A fitted model's guesses (not first-principles results).

| crystal | space group | method | result |
|---|---|---|---|
| Mg6PtAg | R-3m | ML-r2SCAN | states at the Fermi level 0.288 per eV per atom |
| Zr5Pb3 | P6_3/mcm | ML-r2SCAN | absorption of a small sphere in water (400 to 700 nm) 14.9 μm²/μm³ |
| Mg2RuH4 | Cmcm | ML-r2SCAN shifted to the HSE06 gap with spin–orbit coupling | birefringence at 589 nm 0.46 |
| CeLi2Ge2 | I4/mmm | ML-r2SCAN | spin polarisation of current -10 % |
| Sc4CuPtSn2 | P-6m2 | ML-r2SCAN | universal anisotropy index 0.47 |
| Fr2Au3Se4 | Fmmm | ML-r2SCAN+rVV10 | density 7.88 g/cm³ |
| FrInW2O8 | C2/m | ML-r2SCAN+U shifted to the HSE06 gap | onset of direct absorption at 1 per μm 5.87 eV |
| Pb2Bi2Po2S3 | P-3m1 | ML-r2SCAN+rVV10 | zero point energy 18.5 meV/atom |
| Ag3Zn2Al | P4/mmm | ML-r2SCAN | elastic constant (C44) 70.6 GPa |
| SiBr2 | P-3m1 | ML-r2SCAN+rVV10 shifted to the HSE06 gap | refractive index at 589 nm 2.56 |
| TiNi3 | Pm-3m | ML-r2SCAN | wavelength (dip in reflectance) 483 nm |
| Cr4Y | Pmc2_1 | ML-optB86b-vdW | lead of parallel spins over the best other order -18 meV per magnetic atom |
| CaZnO2 | Pna21 | ML-r2SCAN | highest polar longitudinal frequency 625 cm-1 |
| LaRu | Pnma | ML-r2SCAN | absorption of a small sphere in water (400 to 700 nm) 10.6 μm²/μm³ |
| Sr4LaRh5 | P4/mmm | ML-r2SCAN | interband ε2 (2 eV) 10.2 |
| Li4InSbO6 | C2 | ML-r2SCAN | Young's modulus 142 GPa |